# Predictions of a model fitted to DFT (not calculations)

[ML-DFT-PBEsol] Sc5AsSe4 (Fm-3m): phonon-limited resistivity at 300 K = 34 μΩ cm
[ML-DFT-r2SCAN] tetragonal TiZr₂N₃ (P4/mbm): phonon-limited resistivity at 300 K = 26 μΩ cm